According to ML-DFT-r2SCAN, Sc3Pd4Mg [Immm, orthorhombic] has a width of hyperbolic range of 0.00 eV.
At the ML-DFT-HSE06 level, a (111) slab of Ba2AcSbO6 [Fm-3m, cubic] (from the bulk band edges) shows an electron affinity of -1.6 eV.
At the ML-r²SCAN+rVV10 level, SrMg2Bi2 [P-3m1, trigonal] shows a vibrational free energy (100 K) of 17 meV/atom.
According to ML-DFT-r2SCAN, USi2Ge2 [Amm2, orthorhombic] has a permittivity at 633 nm (ε1) of 3.
According to ML-DFT-r2SCAN, LaCu12Ti [Fm-3c, cubic] has a reflectance (633 nm) of 65 %.
According to ML-DFT-r2SCAN, In5CuAu4 [P4/mmm, tetragonal] has a bulk over shear modulus of 5.8.
At the ML-DFT-r2SCAN level, Hf3Nb5HgO16F7 [Pm, monoclinic] shows an ionic permittivity of 27.
According to ML-r²SCAN+U, CaMgRuO6 [P312] has a Curie Weiss temperature of 20 K.